ML estimates for known or invented materials.

Task: estimate the ML-HSE06 with spin–orbit coupling result for an In0.3125Ga0.6875As0.75Sb0.25/MgS0.625Te0.375 heterostructure grown on InP(001) (remark: this method failed a lab check).
Answer: conduction band step from In0.3125Ga0.6875As0.75Sb0.25 to MgS0.625Te0.375 1.05 eV

Q: What does ML-HSE06 with spin–orbit coupling give for ZnS0.1875Se0.8125/In0.0625Al0.25Ga0.6875As on GaAs(110) (remark: this method failed a lab check)?
A: The conduction band step from ZnS0.1875Se0.8125 to In0.0625Al0.25Ga0.6875As is 0.16 eV.

Q: What does ML-HSE06 with spin–orbit coupling give for a Ge/Hg0.1875Zn0.375Mg0.4375S heterostructure grown on GaAs0.75P0.25(001) (remark: this method failed a lab check)?
A: The conduction band step from Ge to Hg0.1875Zn0.375Mg0.4375S is -0.17 eV.

Q: What does ML-HSE06 with spin–orbit coupling give for an In0.8125Ga0.1875As0.625P0.375/In0.5Al0.375Ga0.125As heterostructure grown on InAs(001) (remark: this method failed a lab check)?
A: The conduction band step from In0.8125Ga0.1875As0.625P0.375 to In0.5Al0.375Ga0.125As is 0.29 eV.

Q: What does ML-HSE06 with spin–orbit coupling give for an Al0.4375Ga0.5625As/Al0.625Ga0.375As0.9375Sb0.0625 heterostructure grown on GaAs(001) (remark: this method failed a lab check)?
A: The conduction band step from Al0.4375Ga0.5625As to Al0.625Ga0.375As0.9375Sb0.0625 is -0.09 eV.

Task: estimate the ML-HSE06 with spin–orbit coupling result for In0.125Ga0.875As/In0.0625Al0.625Ga0.3125As0.8125Sb0.1875 on GaAs(001) (remark: this method failed a lab check).
Answer: conduction band step from In0.125Ga0.875As to In0.0625Al0.625Ga0.3125As0.8125Sb0.1875 0.39 eV

Task: estimate the ML-HSE06 with spin–orbit coupling result for In0.6875Ga0.3125P/Ge on Si0.6875Ge0.3125(001) (remark: this method failed a lab check).
Answer: conduction band step from In0.6875Ga0.3125P to Ge 0.08 eV

Task: estimate the ML-HSE06 with spin–orbit coupling result for an Al0.5Ga0.5Sb/Al0.5625Ga0.4375As0.4375Sb0.5625 heterostructure grown on InP(001) (remark: this method failed a lab check).
Answer: conduction band step from Al0.5Ga0.5Sb to Al0.5625Ga0.4375As0.4375Sb0.5625 0.12 eV

Q: What does ML-HSE06 with spin–orbit coupling give for AlSb/AlAs0.0625Sb0.9375 on InAs(001) (remark: this method failed a lab check)?
A: The conduction band step from AlSb to AlAs0.0625Sb0.9375 is 0.01 eV.

Task: estimate the ML-HSE06 with spin–orbit coupling result for a MgS0.4375Se0.4375Te0.125/Al0.75Ga0.25As0.375Sb0.625 heterostructure grown on AlSb(001) (remark: this method failed a lab check).
Answer: conduction band step from MgS0.4375Se0.4375Te0.125 to Al0.75Ga0.25As0.375Sb0.625 0.03 eV

Q: What does ML-HSE06 with spin–orbit coupling give for an In0.5Al0.3125Ga0.1875As/In0.1875Al0.25Ga0.5625As0.3125Sb0.6875 heterostructure grown on InP(001) (remark: this method failed a lab check)?
A: The conduction band step from In0.5Al0.3125Ga0.1875As to In0.1875Al0.25Ga0.5625As0.3125Sb0.6875 is 0.47 eV.

Q: What does ML-HSE06 with spin–orbit coupling give for GaAs0.1875Sb0.8125/In0.9375Al0.0625As on In0.25Al0.75As(001) (remark: this method failed a lab check)?
A: The conduction band step from GaAs0.1875Sb0.8125 to In0.9375Al0.0625As is -0.80 eV.

Q: What does ML-HSE06 with spin–orbit coupling give for a ZnS0.625Te0.375/In0.125Al0.875As heterostructure grown on GaAs(110) (remark: this method failed a lab check)?
A: The conduction band step from ZnS0.625Te0.375 to In0.125Al0.875As is 0.06 eV.

Task: estimate the ML-HSE06 with spin–orbit coupling result for a ZnO/Al0.3125Ga0.6875N heterostructure grown on Al0.6875Ga0.3125N(0001) (remark: this method failed a lab check).
Answer: conduction band step from ZnO to Al0.3125Ga0.6875N 0.79 eV

Q: What does ML-HSE06 with spin–orbit coupling give for In0.1875Al0.0625Ga0.75As/MgSe on GaAs(001) (remark: this method failed a lab check)?
A: The conduction band step from In0.1875Al0.0625Ga0.75As to MgSe is 0.51 eV.

Task: estimate the ML-HSE06 with spin–orbit coupling result for an Al0.25Ga0.75As/Si0.125Ge0.875 heterostructure grown on GaAs(001) (remark: this method failed a lab check).
Answer: conduction band step from Al0.25Ga0.75As to Si0.125Ge0.875 -0.13 eV

Task: estimate the ML-HSE06 with spin–orbit coupling result for an In0.125Ga0.875N/In0.125Al0.875N heterostructure grown on AlN(10−10) (remark: this method failed a lab check).
Answer: conduction band step from In0.125Ga0.875N to In0.125Al0.875N 0.89 eV

Q: What does ML-HSE06 with spin–orbit coupling give for a GaAs0.5Sb0.5/In0.125Al0.875As heterostructure grown on GaP0.25Sb0.75(110) (remark: this method failed a lab check)?
A: The conduction band step from GaAs0.5Sb0.5 to In0.125Al0.875As is 0.37 eV.

Task: estimate the ML-HSE06 with spin–orbit coupling result for an In0.375Ga0.625As0.875Sb0.125/In0.6875Al0.3125As0.5625P0.4375 heterostructure grown on InP(001) (remark: this method failed a lab check).
Answer: conduction band step from In0.375Ga0.625As0.875Sb0.125 to In0.6875Al0.3125As0.5625P0.4375 0.43 eV

Q: What does ML-HSE06 with spin–orbit coupling give for a Si0.96875Ge0.03125/Hg0.1875Zn0.8125S0.75Te0.25 heterostructure grown on Ge(001) (remark: this method failed a lab check)?
A: The conduction band step from Si0.96875Ge0.03125 to Hg0.1875Zn0.8125S0.75Te0.25 is 0.42 eV.

Q: What does ML-HSE06 with spin–orbit coupling give for an In0.5Ga0.5P/Si0.09375Ge0.90625 heterostructure grown on GaAs(110) (remark: this method failed a lab check)?
A: The conduction band step from In0.5Ga0.5P to Si0.09375Ge0.90625 is -0.24 eV.

Task: estimate the ML-HSE06 with spin–orbit coupling result for In0.75Ga0.25Sb/In0.875Al0.0625Ga0.0625Sb on Hg0.5625Cd0.4375Te(001) (remark: this method failed a lab check).
Answer: conduction band step from In0.75Ga0.25Sb to In0.875Al0.0625Ga0.0625Sb 0.11 eV

Task: estimate the ML-HSE06 with spin–orbit coupling result for InAs/Cd0.5Mg0.5S0.3125Se0.3125Te0.375 on GaSb(001) (remark: this method failed a lab check).
Answer: conduction band step from InAs to Cd0.5Mg0.5S0.3125Se0.3125Te0.375 0.94 eV

Q: What does ML-HSE06 with spin–orbit coupling give for an InAs0.1875P0.8125/Cd0.5625Mg0.4375S0.5625Se0.4375 heterostructure grown on InP(001) (remark: this method failed a lab check)?
A: The conduction band step from InAs0.1875P0.8125 to Cd0.5625Mg0.4375S0.5625Se0.4375 is 0.26 eV.